Zr$_{3}$Pt$_{4}$Sb$_{4}$(230) surface (No. 7)
functional: ML-r2SCAN
ionization potential: 4.34 eV

GdICl2 (P21/m), (20-1) surface
functional: ML-r²SCAN+D4
ionization potential: 7.12 eV

AgZn$_{2}$GaO$_{4}$(101) surface (No. 121)
functional: ML-r2SCAN
ionization potential: 5.89 eV

CuAlGe$_{2}$Te$_{4}$(010) surface (No. 7)
functional: ML-r2SCAN
ionization potential: 4.81 eV

Sc$_{2}$GeS$_{5}$(010) surface (No. 44)
functional: ML-r2SCAN
ionization potential: 6.75 eV

BiGeSbO6 (P-31c), (10-10) surface
functional: ML-r2SCAN
ionization potential: 6.60 eV

La$_{3}$Hf$_{3}$AlPdN$_{9}$O(010) surface (No. 2)
functional: ML-r2SCAN
ionization potential: 4.17 eV

Tl$_{2}$MgO$_{4}$(211) surface (No. 227)
functional: ML-r2SCAN
ionization potential: 5.96 eV